Surrogate-model predictions

formula  space group  system  functional  remark  result
2H-MoS2  P63/mmc, #194  substitutional Nb impurity at the Mo site next to a substitutional Si impurity at the Mo site  ML-estimated HSE06  shallow levels aren't counted  charge-state transition level (3-/2-) referenced to the VBM 1.26 eV
wurtzite GaN  P63mc  Mn on Ga's site next to interstitial Cu  surrogate HSE06  shallow levels aren't counted  charge-state transition level (2+/3+) referenced to the VBM 0.06 eV
monoclinic ZrO2  -  substitutional Al impurity at the Zr site next to a substitutional P impurity at the O site  ML-estimated HSE06  shallow levels aren't counted  charge-state transition level (4+/6+) referenced to the VBM 1.38 eV
MgO  -  O antisite on the Mg site next to a substitutional S impurity at the O site  estimated HSE06  shallow levels aren't counted  charge-state transition level (2+/4+) referenced to the VBM 0.11 eV
monoclinic HfO2  P21/c, #14  substitutional Nb impurity at the Hf site next to Cu in an interstitial position  surrogate HSE06  shallow levels aren't counted  charge-state transition level (+/2+) referenced to the VBM 3.43 eV
β-Si3N4  -  H in an interstitial position next to a native Si interstitial  surrogate HSE06  shallow levels aren't counted  charge-state transition level (+/3+) referenced to the VBM 1.04 eV
wurtzite AlN  P63mc  Ge on Al's site next to interstitial Li  ML-predicted HSE06  shallow levels aren't counted  charge-state transition level (2-/-) referenced to the VBM 5.58 eV
h-BN  -  substitutional C impurity at the N site next to a substitutional Mo impurity at the B site  surrogate HSE06  shallow levels aren't counted  charge-state transition level (0/+) referenced to the VBM 2.41 eV
4H-SiC  -  substitutional Ag impurity at the C site next to a substitutional Cl impurity at the C site  ML-predicted HSE06  shallow levels aren't counted  charge-state transition level (2+/3+) referenced to the VBM 0.3 eV
α-SnO  P4/nmm  F on O's site next to interstitial Cr  surrogate HSE06  shallow levels aren't counted  charge-state transition level (2+/3+) referenced to the VBM 0.24 eV
ordered Hf0.5Zr0.5O2  Pc, #7  substitutional Lu impurity at the Hf site next to a substitutional Si impurity at the Zr site, an ordered alloy  ML-predicted HSE06  shallow levels aren't counted  charge-state transition level (0/+) referenced to the VBM 0.69 eV
CuAu-type In0.5Ga0.5As  -  substitutional Mo impurity at the Ga site next to Cl in an interstitial position, an ordered alloy  ML-predicted HSE06  shallow levels aren't counted  charge-state transition level (0/2+) referenced to the VBM 0.12 eV
Si  -  Ge substitutional next to a monovacancy  ML-estimated HSE06  shallow levels aren't counted  charge-state transition level (-/0) referenced to the VBM 0.71 eV
wurtzite BeO  P63mc, #186  substitutional Hf impurity at the Be site next to a substitutional Re impurity at the Be site  surrogate HSE06  shallow levels aren't counted  charge-state transition level (-/0) referenced to the VBM 7.34 eV
alpha-Al2O3  -  substitutional K impurity at the Al site next to Mn in an interstitial position  ML-predicted HSE06  shallow levels aren't counted  charge-state transition level (0/+) referenced to the VBM 2.46 eV
β-Ga2O3  -  substitutional W impurity at the Ga site next to a Ga-site vacancy  estimated HSE06  shallow levels aren't counted  charge-state transition level (0/+) referenced to the VBM 1.28 eV
InP  -  substitutional Ga impurity at the In site next to a substitutional Nb impurity at the In site  ML-estimated HSE06  shallow levels aren't counted  charge-state transition level (+/2+) referenced to the VBM 0.76 eV
alpha-quartz SiO2  -  substitutional Ga impurity at the Si site next to C in an interstitial position  surrogate HSE06  shallow levels aren't counted  charge-state transition level (-/0) referenced to the VBM 4.79 eV
cubic Y2O3  Ia-3  Sn on Y's site next to Zn on Y's site  ML-predicted HSE06  shallow levels aren't counted  charge-state transition level (4-/2-) referenced to the VBM 5.54 eV
AlAs  -  substitutional N impurity at the As site next to Ni in an interstitial position  surrogate HSE06  shallow levels aren't counted  charge-state transition level (+/2+) referenced to the VBM 0.1 eV
zinc-blende ZnSe  F-43m  Mo on Zn's site next to interstitial C  ML-HSE06  shallow levels aren't counted  charge-state transition level (0/+) referenced to the VBM 1.18 eV
anatase (TiO2)  -  substitutional C impurity at the Ti site next to H in an interstitial position  ML-HSE06  shallow levels aren't counted  charge-state transition level (+/2+) referenced to the VBM 0.59 eV
rhombohedral LaAlO3  R-3c, #167  substitutional C impurity at the La site next to an O-site vacancy  estimated HSE06  shallow levels aren't counted  charge-state transition level (2-/-) referenced to the VBM 4.18 eV
rutile SnO2  P42/mnm  La on Sn's site next to N on O's site  estimated HSE06  shallow levels aren't counted  charge-state transition level (3+/4+) referenced to the VBM 1.03 eV